# ML estimates for materials that may not exist

Calculations on Ca5Y3F19 (Fmmm) with ML-HSE yield an estimated least direct gap with spin-orbit coupling of 8.93 eV.
With ML-r²SCAN, we obtain for the (01-12) surface of NaInO2 (R-3m) a tensile surface stress averaged over directions of 1.36 N/m.